Machine-learning estimates

Sr4MgGe3S11 (P-1), 300 K by ML-r²SCAN+rVV10 -> κL (isotopically pure) 0.87 W/(m·K)
NbAlCu6Pt2(10-10) surface (P6_3mc) by ML-r2SCAN -> workfunction 4.70 eV
V12ZnGe3 (Pmmm) by ML-r2SCAN -> G-modulus 73 GPa
crystalline NbAlN2 on amorphous HfO2 by ML-r2SCAN (remark: a learned potential made the glass; this method failed a lab check) -> effective work function 3.92 eV
ordered Na2PdTe0.25S1.75(1 1 1) surface (Pm) by ML-r²SCAN+rVV10 -> VBM depth below vacuum 4.10 eV
NiMnSb (110) (F-43m) on a GaAl3 (110) (Imma) substrate by ML-r²SCAN+rVV10 (remark: this method failed a lab check) -> work of separation W_sep 2.20 J m⁻²
RuNb14Pt (Cmmm) by ML-r2SCAN -> plasma frequency ωp 5.35 eV
yttrium oxide fluoride (R-3m), manganese replacing yttrium by ML-HSE06 (remark: further charges may be stable) -> transition level ε(0/+1) measured from the VBM 1.70 eV
La6Sc2Te8Pd4Pt (Cmcm) by ML-r²SCAN+rVV10 -> bulk modulus K 72 GPa
Sc3InSe6 (C2/m) by ML-r²SCAN+rVV10 -> mh* 0.52 m_e
a-ZrO2–La2O3–MgO–HfO2 (44.1 mol% ZrO2, 13 mol% La2O3, 23.7 mol% MgO, 19.2 mol% HfO2) by ML-r²SCAN with HSE06's shift (remark: a learned potential made the glass; this method failed a lab check) -> estimated Tauc optical gap 5.32 eV
amorphous Si58Te42 oxynitride with 41% N by ML-r²SCAN with HSE06's shift (remark: a learned potential made the glass; this method failed a lab check) -> estimated Tauc optical gap 3.01 eV
NiReF6 (R-3) by ML-r2SCAN -> ΔEf -2.32 eV per atom
amorphous Al13Ge16Se71 by an ML model of a learned potential -> density ρ 3.87 g cm⁻³
a-Sn27Ge22Te51 (at.%) by ML-r²SCAN+rVV10 (remark: a learned potential made the glass) -> formation energy relative to the pure elements -0.04 eV per atom
ordered BaGe0.75Si0.25 (P2_1/m), Vac_Ge migration, path: the easiest by ML-r²SCAN on a learned potential's paths -> migration barrier Em 1.44 eV
Cd0.5625Hg0.4375S–In0.0625Ga0.9375As0.125Sb0.875 heterointerface grown on InP(001) by ML-HSE06 + SOC (remark: this method failed a lab check) -> Ev(Hg0.4375Cd0.5625S) - Ev(In0.0625Ga0.9375As0.125Sb0.875) -1.64 eV
Bi10Mo3O24 (C2), Cl atom occupying an O lattice site (ClO) by ML-r²SCAN with HSE06 band edges (remark: further charges may be stable) -> transition level ε(0/+1) measured from the VBM 2.63 eV
MgPtF6 (R-3) by ML-r²SCAN+U -> orientation-averaged linear expansion coefficient α(300 K) 18.7 ×10⁻⁶ K⁻¹
Dy6Ga3Sn7 (P-6) by ML-r2SCAN -> bulk modulus K 70 GPa
Rh(001) on C-ended W2C(110) (ζ-Fe2N structure) by ML-r²SCAN+rVV10 (remark: this method failed a lab check) -> work of separation W_sep 4.30 J m⁻²
a-Si0.54Al0.24Y0.22O0.88N0.59 by ML-r2SCAN (remark: a learned potential made the glass) -> ε(0) 10.2
amorphous Si72Ca28 oxynitride with 59% N by ML-r²SCAN+rVV10 (remark: a learned potential made the glass) -> density ρ 2.89 g cm⁻³
Zn3P2 (100) (P4_2/nmc)/Zn2SnO4 (010) (Imma) [spinel (110)] junction, fit 2 by ML-r²SCAN+rVV10 with HSE06 band edges -> Ev(Zn3P2) - Ev(Zn2SnO4) 2.28 eV